Surrogate-model predictions

With ML-predicted HSE06, we obtain for the Si_Hf substitutional defect and a single I atom replacing O on neighbouring sites in monoclinic HfO2 (remark: shallow levels aren't counted) a thermodynamic +5/+3 level above the valence band of 0.58 eV.
With ML-estimated HSE06, we obtain for diffusing Ni interstitials [0] in InP (space group F-43m) (zinc-blende) a migration barrier of 0.73 eV.
With ML-HSE06, we obtain for a vacancy on the indium site beside substitutional manganese on the gallium sublattice in CuAu-type InGaAs2 (an ordered alloy) an association energy for Mn_Ga(0) + v_In(-1) → Mn_Ga–v_In(-1) of 0.24 eV.
Calculations on Al on Si's site next to In on Si's site in 3C-SiC with estimated HSE06 (remark: shallow levels aren't counted) yield a transition level above valence band (-1/-2) of 0.94 eV.
Calculations on the Re_Cu-Sb_Cu pair in Cu2O (space group Pn-3m) with ML-HSE06 yield a binding energy associated with Re_Cu(+1) + Sb_Cu(+1) → Re_Cu–Sb_Cu(+2) of 0.08 eV.
Calculations on the nearest-neighbour pair of one Se atom in place of a host O atom and the Te-on-O substitution in α-Al2O3 with surrogate HSE06 yield an energy lowering upon pairing, Se_O(+1) + Te_O(+1) → Se_O–Te_O(+2) of 1.26 eV.
With surrogate HSE06, we obtain for Ag on Zn's site next to interstitial Co in wurtzite ZnO (space group P63mc) a fixed-charge binding energy (q = +1) of 1.53 eV.
With ML-HSE06, we obtain for Ga on Al's site next to Si on Al's site in zinc-blende AlAs (space group F-43m) an energy lowering upon pairing, Ga_Al(0) + Si_Al(+1) → Ga_Al–Si_Al(+1) of 0.03 eV.
Calculations on F occupying one O site directly beside an interstitial O atom in monoclinic ZrO2 (space group P21/c) with ML-HSE06 yield a binding energy of the complex formed via F_O(+1) + O_i(+1) → F_O–O_i(+2) of -0.15 eV.
With ML-HSE06, we obtain for a nearest-neighbor pair of carbon in place of one oxygen atom and silver in place of one tin atom in rutile SnO2 an association energy for Ag_Sn(-1) + C_O(+4) → Ag_Sn–C_O(+3) of 5.67 eV.
Calculations on the interstitial As atom [+3] in Sc2O3 (bixbyite) with estimated HSE06 yield an activation energy for migration of 2 eV.
With ML-estimated HSE06, we obtain for a nearest-neighbor pair of interstitial H and interstitial Fe in diamond a reaction energy gain for Fe_i(0) + H_i(-1) → Fe_i–H_i(-1) of 1.47 eV.